At the ML-r2SCAN+rVV10 with HSE06 band edges level, a film of λ-LaBO<sub>3</sub> (100) on cubic InP (110) shows a conduction band offset (LaBO<sub>3</sub> relative to InP) of 2.6 eV.

At the ML-r2SCAN+rVV10 with HSE06 band edges level, substitutional Mn on the Zn site (MnZn) in orthorhombic ordered Cd<sub>0.2</sub>Zn<sub>0.8</sub>Te<sub>0.8</sub>Se<sub>0.2</sub> in Imm2, no. 44 (defect formation energy minimized over growth conditions) (remark: further charges may be stable) shows a charge-state 0 formation energy (E<sub>F</sub> at the VB maximum) of 0.0 eV.

At the ML-r2SCAN+SOC level, monoclinic C<sub>7</sub>H<sub>15</sub>NO<sub>4</sub> in P2<sub>1</sub>, no. 4 shows a conduction-band spin splitting of 0 meV.

At the ML-r2SCAN level, tetragonal Y<sub>3</sub>Au<sub>2</sub>Ir in P4/mmm, no. 123 shows a CIE 1976 lightness of 70.